Within ML-r2SCAN+U, Re5O12 (Ia-3d, cubic) is found to have a predicted band gap of 0.00 eV.

Ba2Ga3MoIr3Se13 (I-42m, tetragonal) was studied in ML-DFT (r2SCAN), where its predicted band gap equals 0.49 eV.

AgHg2Be2InS6 (C2) was studied in ML-r2SCAN+rVV10, where its predicted band gap equals 1.32 eV.

Ti11Cr6Si11 (C2/m, monoclinic) was studied in ML-DFT (r2SCAN), where its predicted band gap equals 0.00 eV.